Crystal & Symmetry & Functional & ε2^inter(1.5 eV) \\
\hline
Al3 Ca1 Rh1 & Pm3̄m & ML-r2SCAN meta-GGA & 17.2 \\